Formula & Method & Remark & Young's modulus E [GPa] \\
\hline
amorphous 62.3SiO$_2$·28.4BaO·9.3K$_2$O & ML-r²SCAN+rVV10 & a learned potential made the glass & 47.1 \\
amorphous W62Fe26Al12 & ML-r2SCAN & a learned potential made the glass; the modulus is about 15% above a fully relaxed glass's & 192 \\
Fe$_{62}$Zr$_{17}$B$_{21}$ metallic glass & ML-r2SCAN & a learned potential made the glass; the modulus is about 15% above a fully relaxed glass's & 148 \\
amorphous La79Si13Hf5Ta3 oxide & ML-r²SCAN+rVV10 & a learned potential made the glass & 82 \\
amorphous Co72Ti23Ni5 & ML-r2SCAN & a learned potential made the glass; the modulus is about 15% above a fully relaxed glass's & 149 \\
amorphous Ag oxynitride with 44% N & ML-r²SCAN+rVV10 & a learned potential made the glass & 55 \\
a-As$_{13}$Te$_{26}$S$_{61}$ & ML-r²SCAN+rVV10 & a learned potential made the glass & 14.6 \\
amorphous Ge31W24Ga24Zn21 oxide & ML-r²SCAN+rVV10 & a learned potential made the glass & 55 \\
amorphous 49.5Lu$_2$O$_3$·33.9Al$_2$O$_3$·16.5HfO$_2$ & ML-r²SCAN+rVV10 & a learned potential made the glass & 129 \\
amorphous 78La$_2$O$_3$·12Ga$_2$O$_3$·10In$_2$O$_3$ & ML-r²SCAN+rVV10 & a learned potential made the glass & 80 \\
amorphous 68.4WO$_3$·31.6In$_2$O$_3$ & ML-r²SCAN+rVV10 & a learned potential made the glass & 58 \\
amorphous 53GeO$_2$·33TiO$_2$·14SiO$_2$ & ML-r²SCAN+rVV10 & a learned potential made the glass & 58 \\